Machine-learning estimates for materials that may not exist (not first-principles results):

K4TlF7 (Cmc2_1) by ML-HSE06 hybrid DFT => estimated SOC-corrected minimum direct gap 5.3 eV